According to ML-r²SCAN, the monoclinic Ta₂Fe₂C₃(3 1 -1) surface (space group C2/m) has a WF of 4.08 eV.
At the ML-r²SCAN level, orthorhombic Zr₂(CN₂)N₂ (space group Immm) shows a G of 35.3 GPa.
At the ML-r²SCAN+rVV10 level, ruthenium aluminide (110)/titanium nitride (001) (rock salt structure) (remark: this method failed a lab check) shows an ideal work of separation of 2.61 J/m².
At the ML-r²SCAN level, hexagonal NaHg₅ (space group P6/mmm) (remark: without LO-TO splitting) shows a highest optical phonon frequency at Γ of 148 1/cm.
At the ML-r²SCAN level, monoclinic Hf₂Nb₃Tl₃N₄O₂₆ (space group P2₁/c) shows a clamped-ion permittivity ε_∞ computed with the r2SCAN functional of 3.90.
At the ML-r²SCAN level, the dilute limit of P doping in cubic Al (space group Fm-3m) shows a solution energy E_sol (elemental solute reference) of 0.69 eV.
According to ML-DD-r²SCANH with spin-orbit coupling, LiCu2TaS4 (space group P-42m) has an estimated energy gap of 3.52 eV.
At the ML-HSE06+SOC level, Zn0.0625Cd0.9375Se/In0.875Al0.125As on Zn0.125Cd0.875Se(001) (remark: this method failed a lab check) shows a ΔE_c (In₀.₈₇₅Al₀.₁₂₅As relative to Zn₀.₀₆₂₅Cd₀.₉₃₇₅Se) of -0.09 eV.